Calculated results with some random noise added

The Al-on-In substitution and Al on the In sublattice on neighbouring sites in bixbyite In2O3 (space group Ia-3) was studied in approximate HSE06, where its +1/0 ionization level above the VBM equals 0.48 eV.